Rh5Pd4Ga3La4Ca (P4/mmm) | ML-r²SCAN | estimated E_gap: 0.0 eV
Sc2O3(110) with an Al3Sc(111) overlayer | ML-r²SCAN+rVV10 (remark: this method failed a lab check) | ideal work of separation (W_sep): 1.1 J m-2
V3PuO10 (P-1) | ML-r²SCAN+U | effective mass (holes): 8 mₑ
crystalline HfRuN2 on amorphous HfO2 | ML-r²SCAN (remark: a learned potential made the glass) | unrelaxed W_sep: 2.4 J m-2
Sn(101)/ZrNCl monolayer junction | ML-r²SCAN+rVV10 | unrelaxed work of adhesion: 0.3 J m-2
Cu3Zr4MgS12 (C2/m) | ML-r²SCAN | plasma frequency ω_p: 1.4 eV
Co2BaF6 (P-31m) | ML-HSE06 | high-frequency dielectric constant: 2.2
amorphous Ge0.6Mg0.4O1.37N0.15 on 4H-SiC | ML-r²SCAN with hybrid band edges (remark: a learned potential made the glass; this method failed a lab check) | conduction-edge offset (insulator relative to the semiconductor): -0.1 eV
fcc Sc, Hf in dilute solid solution | ML-r²SCAN | ΔH_sol (elemental solute reference): 0.4 eV
Pt3N(2 2 1) surface (Pm-3m) | ML-r²SCAN | work function: 5.5 eV
AlGd2SbO7 (R3m) | ML-r²SCAN+U | compression modulus: 189 GPa
YIn on CdS(0001) | ML-r²SCAN with HSE06 band edges (remark: this method failed a lab check) | n-type Schottky barrier: -0.4 eV
junction between ZnO and In0.125Al0.625Ga0.25N, coherently strained to (0001)-oriented GaN | ML-HSE06 + SOC (remark: this method failed a lab check) | valence band offset ΔE_v (positive if lower in the second layer): 0.4 eV
CrAgRb2Br6 (Fm-3m) | ML-r²SCAN+U+rVV10 | effective mass (holes): 0.8 mₑ
Al2H3(1 1 1) surface (P4_2/mcm) | ML-r²SCAN | OH adsorption energy (r2SCAN): -1.1 eV
ordered MgSe0.75S0.25 (Pmn2_1), nitrogen atom occupying a sulfur lattice site, at the defect's most favorable μ limit | ML-r²SCAN+rVV10 with HSE06 band edges (remark: further charges may be stable) | formation energy with the Fermi level at midgap: 1.2 eV
MgO, aluminum atom occupying a magnesium lattice site | ML-PBE0 (remark: further charges may be stable) | transition level ε(0/+) measured from the VBM: 7.2 eV
Rh2NiW (P4/mmm) | ML-r²SCAN | estimated E_gap: 0.0 eV
Sc3SiN(3 1 0) surface (Pm-3m) | ML-r²SCAN+rVV10 | surface formation energy: 1.7 J m-2
Na2Se2 (P-62m), (10-10) surface | ML-r²SCAN+rVV10 | surface formation energy: 0.5 J m-2
Zn3P2O8 (R-3m), neutral zinc-site vacancy, Zn-rich conditions | ML-r²SCAN | E_form: 6.1 eV
a-ZrO2–crystalline Nb3ZrN4 interface | ML-r²SCAN (remark: a learned potential made the glass) | unrelaxed W_sep: 2.3 J m-2
amorphous LaSmO3 on InSb | ML-r²SCAN with hybrid band edges (remark: a learned potential made the glass; this method failed a lab check; 4f levels left out) | conduction-edge offset (insulator relative to the semiconductor): 3.0 eV
Co12In2CrSe (Fm-3m) | ML-PBEsol | estimated E_gap: 0.0 eV